compound  symmetry  system  method  remark  E(+/0) - E_VBM [eV]
Ba2VN3  Cmce  S on N's site  ML-r2SCAN with HSE06 band edges  further charges may be stable  2.0
SnHg2S3  Imm2, no. 44  point defect Li_Sn  ML-DD-RSH-CAM  further charges may be stable  0.2
Ag1 Bi4 F13  I-4  substitutional Tb impurity at the Ag site  ML-hybrid DFT (HSE06)  further charges may be stable; 4f levels left out  4.1
MgAl2SiN4  I-42m  Nb on Mg's site  ML-r2SCAN with HSE06 band edges  further charges may be stable  3.8
Al4SiO8  C2/m, no. 12  point defect V_Si  ML-r2SCAN with HSE06 band edges  further charges may be stable  1.2
Ge2Te3  P-31c, no. 163  point defect Te_i  ML-r2SCAN+rVV10 with HSE06 band edges  further charges may be stable  0.4
Al2O3  C2/m, no. 12  point defect Sc_Al  ML-PBE0  further charges may be stable  0.7
NaBH4  P4_2/nmc, no. 137  point defect Y_Na  ML-hybrid DFT (HSE06)  further charges may be stable  6.3
CaSnO3  R-3, no. 148  point defect Er_Ca  ML-hybrid DFT (HSE06)  further charges may be stable; 4f levels left out  4.7
AgGa3As2Se2  P-4m2, no. 115  point defect Mg_Ga  ML-hybrid DFT (HSE06)  further charges may be stable  0.0
BaAgScS3  Cmcm, no. 63  point defect Mg_Ag  ML-hybrid DFT (HSE06)  further charges may be stable  2.0
MgCN2  P6_3/mmc, no. 194  point defect Al_Mg  ML-r2SCAN with HSE06 band edges  further charges may be stable  3.5
HgCdS2  Pna2_1, no. 33  point defect In_Cd  ML-r2SCAN+rVV10 with HSE06 band edges  further charges may be stable  1.3
ScVO2(SeO3)2  P2_1/c, no. 14  point defect Cl_O  ML-r2SCAN with HSE06 band edges  further charges may be stable  2.1
TiGeO4  Cmmm, no. 65  point defect V_Ti  ML-r2SCAN with HSE06 band edges  further charges may be stable  0.9
TiO2  Pbcn  Al on Ti's site  ML-DD-RSH-CAM  further charges may be stable  1.0
Rb2C3O3N3H  Cmcm  Rb on N's site  ML-DD-RSH-CAM  further charges may be stable  4.0
MgCd3O4  P-43m, no. 215  point defect Ga_O  ML-r2SCAN with HSE06 band edges  further charges may be stable  1.7
CuGaSe2  I-42d, no. 122  point defect Se_Ga  ML-r2SCAN with HSE06 band edges  further charges may be stable  0.4
SiS2  P2_1/c, no. 14  point defect N_Si  ML-r2SCAN with HSE06 band edges  further charges may be stable  1.3
AlGaAs2O8  P3_121, no. 152  point defect Li_i  ML-r2SCAN with HSE06 band edges  further charges may be stable  4.7
CaCuSF  P4/nmm, no. 129  point defect Cr_Cu  ML-hybrid DFT (HSE06)  further charges may be stable  1.1
In3IrO6  Ia-3, no. 206  point defect V_O  ML-r2SCAN with HSE06 band edges  further charges may be stable  0.9
LiBa2LuH4O2  P2_1, no. 4  point defect Tm_Ba  ML-r2SCAN with HSE06 band edges  further charges may be stable; 4f levels left out  3.4
Ag2TaSbO6  C2/m  O on Ta's site  ML-hybrid DFT (HSE06)  further charges may be stable  0.6
Sc3AgSnSe7  P63  Sn on Sc's site  ML-r2SCAN+rVV10 with HSE06 band edges  further charges may be stable  0.5
BaSr2F6  I4/mmm, no. 139  point defect S_F  ML-r2SCAN with HSE06 band edges  further charges may be stable  3.6
MgLaAsS  R3m, no. 160  point defect V_As  ML-r2SCAN+rVV10 with HSE06 band edges  further charges may be stable  1.5
CaAl2Sb2O7  P-1, no. 2  point defect V_O  ML-DD-RSH-CAM  further charges may be stable  2.7
HfSiO4  P2_1/c, no. 14  point defect V_O  ML-hybrid DFT (HSE06)  further charges may be stable  3.5
stannite Ag2CdSnS4  -  point defect Sb_Sn  ML-r2SCAN+rVV10 with HSE06 band edges  further charges may be stable  1.0
MgAl2C2  P-3m1, no. 164  point defect Ga_Al  ML-hybrid DFT (HSE06)  further charges may be stable  0.0